Learned estimates of DFT results for real and hypothetical materials (not first-principles results).

formula; symmetry; system; functional; remark; result
Tl3Ni on amorphous SiO2; -; -; ML-r²SCAN; "a learned potential made the glass; this method failed a lab check"; gate electrode EWF 3.73 eV
triclinic ordered K0.5Na1.5Fe2O3; P-1; -; ML-HSE06; -; predicted bandgap 2.14 eV
monoclinic Ca1 La7 Mo8 Sn8; Cm; -; ML-r²SCAN; -; plasma frequency 1.38 eV
trigonal Ac2 Lu1 O2; P-3m1; -; ML-r²SCAN; -; bulk resistivity at room temperature 45.4 μΩ·cm
film of hexagonal Ru7B3(0001) on hexagonal WSe2(0001); -; -; ML-r2SCAN+rVV10; this method failed a lab check; work of separation 1.45 J/m²
amorphous Ta95W5 (at.%, 3.084 g/cc); -; -; ML-r2SCAN+rVV10; a learned potential made the glass; modulus of elasticity 247 GPa
ScAg/Ge(110) interface; -; -; ML-r²SCAN; -; interface energy per unit area -0.97 J/m²
monoclinic O6 Sc2 W1; P21/c; Sc vacancy; ML-HSE06; further charges may be stable; acceptor ionization energy (0/−) 1.56 eV